- GeTeS (I-42d), neutral S vacancy defect, S-rich: ML-r2SCAN+rVV10 unrelaxed formation energy 2.2 eV
- HfTaB₄ (P6/mmm), neutral B vacancy defect, B-rich: ML-r2SCAN unrelaxed formation energy 1.1 eV
- Sn₂Bi (R-3m), neutral Bi vacancy defect, Bi-rich: ML-r2SCAN+rVV10 unrelaxed formation energy 1.4 eV
- ZnCd₂O₃ (Cmc2₁), neutral Cd vacancy defect, Cd-rich: ML-r2SCAN unrelaxed formation energy 6 eV